Surrogate-model predictions

Compound, Method, Remark, Result
C2/c Cu6Sn5(001) on Fm-3m PrN(100), ML-estimated r2SCAN+rVV10, this method failed a lab check: work of separation, work per unit area to separate the interface into two free surfaces 1.38 J/m^2
cubic C(111) on a CuCl(111)A substrate, ML-estimated r2SCAN+rVV10, -, work per unit area to separate the interface into two free surfaces 1.05 J/m^2
Pm-3m AuZn(100) on Fm-3m PtSn2(110), ML-estimated r2SCAN+rVV10, -, work per unit area to separate the interface into two free surfaces 1.91 J/m^2
B6As(10-11) on a BaBiO3(10-1) substrate, ML-estimated r2SCAN+rVV10, -, work per unit area to separate the interface into two free surfaces 3.61 J/m^2
Cu(110) on an YNi2(111) substrate, ML-estimated r2SCAN+rVV10, -, work per unit area to separate the interface into two free surfaces 3.3 J/m^2
Zr3Te(110) on an InGaAs2(001) [zincblende (100)] substrate, ML-estimated r2SCAN+rVV10, this method failed a lab check: work of separation, work per unit area to separate the interface into two free surfaces 3.33 J/m^2
R-3m Pt3Te4(0001) on Im-3m Na(110), ML-estimated r2SCAN+rVV10, -, work per unit area to separate the interface into two free surfaces 1.03 J/m^2
MoB(001) on a Ge2Sb2Te5(0001) substrate, ML-estimated r2SCAN+rVV10, this method failed a lab check: work of separation, work per unit area to separate the interface into two free surfaces 1.02 J/m^2
ZrSi2(010) on a Nb3Si2(110) substrate, ML-estimated r2SCAN+rVV10, -, work per unit area to separate the interface into two free surfaces 4.19 J/m^2
Pmc21 ScAlN2(100) [wurtzite (11-20)] on Pnna BiTaO4(010), ML-estimated r2SCAN+rVV10, -, work per unit area to separate the interface into two free surfaces 1.62 J/m^2
TaRu(101) on a HfH2(112) substrate, ML-estimated r2SCAN+rVV10, -, work per unit area to separate the interface into two free surfaces 3.08 J/m^2
CoSi(100) on a CdSiAs2(101) substrate, ML-estimated r2SCAN+rVV10, this method failed a lab check: work of separation, work per unit area to separate the interface into two free surfaces 1.21 J/m^2
fluorite-structured CoSi2(111)–Be(0001) interface, ML-estimated r2SCAN+rVV10, "this method has passed no lab check, and failed one on pairs that react", reversible work per unit area to separate the interface into two free surfaces 2.55 J/m^2
CoGe(001) on a NdSF(001) substrate, ML-estimated r2SCAN+rVV10, this method failed a lab check: work of separation, work per unit area to separate the interface into two free surfaces 1.61 J/m^2
SiGe(110) on a Li3Sb(110) substrate, ML-estimated r2SCAN+rVV10, -, work per unit area to separate the interface into two free surfaces 1.28 J/m^2
I4/m Zr5Te4(110) on Immm Li2PdO2(001), ML-estimated r2SCAN+rVV10, this method failed a lab check: work of separation, work per unit area to separate the interface into two free surfaces 0.98 J/m^2